amorphous Ge24Te76 / ML-r2SCAN+D3 (remark: a learned potential made the glass) / ΔE<sub>f</sub>: 0.1 eV per atom
Fm-3m Al(100) on I-42d ZnSnAs2(110) / ML-r2SCAN+rVV10 (remark: this method failed a lab check) / work per unit area to separate the interface into two free surfaces: 1.1 J m-2